Estimates, from a fitted model

For each compound: ML-estimated Debye temperature [K]; ML-estimated volume modulus [GPa]; ML-estimated atomic volume Ω [Å³]; ML-estimated isotropic shear modulus [GPa]; ML-estimated room-temperature thermal conductivity [W/(m K)]
K0.96Li0.04MnAs [P4/nmm, no. 129] is 245, 31, 25, 19.4, 4.14
LuFe0.8Mn0.2O3 is 432, 180, 11.4, 76, 3.86
Mn5Ge2 [P4_12_12, no. 92] is 374, 90, 13.6, 57, 3.31
Rh6Sn6Lu is 310, 150, 18.3, 67, 11.9
LuCsS2O8 is 270, 33, 15.7, 18.9, 1.96
AuV2Ge is 309, 160, 14.7, 59, 6.4
Ca0.56Sr0.44Pd3P is 226, 110, 17.1, 42.2, 14.8
MoFO0.4214S0.0086 is 311, 90, 13.1, 39.6, 2.07
LaSb3.6P8.4Os4 [Im-3, no. 204] is 405, 160, 17.8, 93, 4.92
In4La3Si4 is 286, 69, 24, 38.6, 18.0
ScSi5 is 571, 100, 17.8, 62, 15.7
LaCu0.36Ag0.04Te2 [Pbcm, no. 57] is 213, 53, 30, 26.0, 0.87
Ti2Al0.24Ga0.76C [P6_3/mmc, no. 194] is 633, 150, 13.7, 112, 31.1
Fe2NdSi2C is 475, 150, 14.0, 89, 5.0
Cu0.9Au0.1DySi is 341, 100, 18.5, 56, 12.2
GdPd0.92Pt0.08C2 is 362, 140, 14.1, 67, 9.1